ML estimates for known or invented materials (not calculations)

Formula, Space group, Theory, Result
Ca4SmO10B3, "P-1, #2", ML-r²SCAN and HSE06, electronic permittivity 2.94
Rh3VTi4Ta4O24, "P4_2nm, #102", ML-HSE06 hybrid DFT, electronic permittivity 5.85
In4Zn4Ca2TeS11, "C2/c, #15", ML-HSE06 hybrid DFT, electronic permittivity 5.65
Ag3Ge3PaSi2O14, "P6_3/mmc, #194", ML-r2SCAN meta-GGA, electronic permittivity by r2SCAN 3.37
Cs2Rb2GdZnF9, P21, ML-HSE06 hybrid DFT, electronic permittivity 2.13
zinc gallium titanium oxide ZnGa2TiO6, "Cm, #8", ML-r²SCAN and HSE06, electronic permittivity 3.98
Ga4BeBa2Ge5As10, "Pnma, #62", ML-r2SCAN meta-GGA, electronic permittivity by r2SCAN 13.0
LiLa2CrO6, P-1, ML-r²SCAN+U and HSE06, electronic permittivity 4.51
rubidium thallium cobalt fluoride Rb2TlCo2F7, "Imm2, #44", ML-HSE06 hybrid DFT, electronic permittivity 2.52
francium titanium fluoride Fr2TiF6, "P-3m1, #164", ML-r2SCAN meta-GGA, electronic permittivity 2.42
strontium tungsten oxide Sr3W2O9, "R-3c, #167", ML-r2SCAN meta-GGA, electronic permittivity 3.89
AgTeF5, "C2/c, #15", ML-r2SCAN meta-GGA, electronic permittivity by r2SCAN 2.66
SrYAgS3, P3121, ML-r2SCAN meta-GGA, electronic permittivity 5.88
cadmium gold bromide CdAu2Br8, "P4/mcc, #124", ML-r2SCAN meta-GGA, electronic permittivity 4.73
RbK2ScV2O8, P-3m1, ML-HSE06 hybrid DFT, electronic permittivity 3.18
Al2CaGe2O8, "C2/c, #15", ML-r2SCAN meta-GGA, electronic permittivity 2.67
C7H8N2O2, "P-1, #2", ML-HSE06 hybrid DFT, electronic permittivity 2.91
AlFe3GeAu2O8, "R32, #155", "ML-HSE06, on the structure from r²SCAN+U", electronic permittivity 5.88
pyrochlore Pt2Lu2O7, -, ML-HSE06 hybrid DFT, electronic permittivity 5.73
Rb2PoCl4, "P4/mmm, #123", ML-HSE06 hybrid DFT, electronic permittivity 2.87
thallium sodium gallium iodide TlNaGaI3, "P2_1/m, #11", "ML-HSE06, on the structure from r²SCAN+rVV10", electronic permittivity in HSE06 4.94
scandium magnesium tantalum nitride ScMg2TaN4, "I-42m, #121", ML-r2SCAN meta-GGA, electronic permittivity by r2SCAN 5.32
ZrCd4Si7O20, Aem2, ML-r²SCANh, electronic permittivity 2.81
BaSc2MgS5, I4/mcm, ML-HSE06 hybrid DFT, electronic permittivity 6.01
Ag2V2MgS7O5, "P-1, #2", ML-HSE06 hybrid DFT, electronic permittivity 5.50
samarium dysprosium beryllium oxide SmDyBe2O5, "C2, #5", ML-r2SCAN meta-GGA, electronic permittivity 3.98
cadmium indium aluminum oxide Cd3InAlO6, "R3m, #160", ML-r2SCAN meta-GGA, electronic permittivity 4.43
chromium gallium fluoride Cr2GaF9, "Immm, #71", ML-HSE06 hybrid DFT, electronic permittivity 2.26
Sr3SbN, Imma, ML-HSE06 hybrid DFT, electronic permittivity 7.62
magnesium aluminum fluoride MgAlF5, "C2/c, #15", ML-r²SCAN and HSE06, electronic permittivity 1.89
C18H18Eu2N2O22, "P-1, #2", ML-HSE06 hybrid DFT, electronic permittivity 2.74